Surrogate-model predictions

| crystal | symmetry | case | functional | binding energy of the complex for (Li_Hf-Si_O) (q = -1) from Li_Hf (q = -3) + Si_O (q = +2) (positive means attraction) [eV] |
|---|---|---|---|---|
| monoclinic hafnium oxide | #14 | Si dopant on an O site complexed with a Li dopant on a Hf site | estimated HSE | 3.56 |